Formula & Symmetry & System & Functional & Remark & Result \\
\hline
TaMo & Pm-3m & - & ML-r²SCAN, quasi-harmonic to first order & - & α_V/3 at room temperature (r2SCAN) 5.7 ppm/°C \\
Li3ScI6 & No. 157 & - & ML-r²SCAN & - & predicted E_gap 2.61 eV \\
K3RaSi2Ag2Te7 & I222 & - & ML-r²SCAN+rVV10 & - & predicted E_gap 0.00 eV \\
Bi2O3(−101) (bismite type) covered by Pt(111) & - & - & ML-r²SCAN+rVV10 with HSE06 band edges & - & Schottky barrier height for electrons 2.04 eV \\
Zn3AlSb3 & No. 15 & - & ML-r²SCAN & - & average linear thermal expansivity at room temperature 14.5 ppm/°C \\
amorphous Si52Mg29La16Ti3 oxynitride with 28% N & - & - & an ML model of a learned potential & - & ρ_mass 3.56 g/cm3 \\
junction between β-Ga0.5Al1.5O3 and β-Al1.25In0.5Ga0.25O3, pseudomorphic on β-Al1.25In0.5Ga0.25O3(010) & - & - & an ML model of a dielectric-dependent hybrid with spin–orbit coupling & this method failed a lab check & conduction band offset of β-Al1.25In0.5Ga0.25O3 with respect to β-Al1.5Ga0.5O3 -1.04 eV \\
Au2HfGa & No. 225 & - & ML-r²SCAN & - & E_f -0.41 eV atom⁻¹ \\
Ge3Os & No. 223 & (211) surface plane & ML-r²SCAN & - & work function Φ 4.53 eV \\
AcLa2Ce3Tl6Te12 & P21/c & - & ML-r²SCAN+rVV10 & - & E_f -1.28 eV atom⁻¹ \\
copper cadmium tin sulfide & No. 121 & F_S & ML-r²SCAN with HSE06 band edges & further charges may be stable & trap level E_t − E_v (-1/0) 0.89 eV \\
Sr21Sm2O24 & No. 10 & - & ML-r²SCAN & - & E_f -3.04 eV atom⁻¹ \\